manganese cobalt germanide Mn₂Co₂Ge₃ (P2₁, No. 4) | ML-r²SCAN | ωp,max: 2.5 eV
Hf₆FGe₂ (P-62m, No. 189) | ML-r²SCAN | ωp,max: 3.3 eV